Machine-learning estimates, not calculations

* monoclinic HfO2 [P21/c], N on O's site next to Sc on Hf's site: ML-predicted HSE06 association energy (neutral defects, positive if bound) 1.64 eV
* diamond cubic elemental silicon, silver on a lattice site adjacent to a chlorine interstitial defect: ML-estimated HSE06 association energy (neutral defects, positive if bound) 1.56 eV
* alpha-quartz SiO2 [P3221], Al on Si's site next to interstitial H: ML-estimated HSE06 association energy (neutral defects, positive if bound) 5.93 eV
* 4H-carborundum [P63mc, No. 186], indium-on-carbon substitution adjacent to a vanadium-on-silicon substitution: ML-estimated HSE06 association energy (neutral defects, positive if bound) 1.59 eV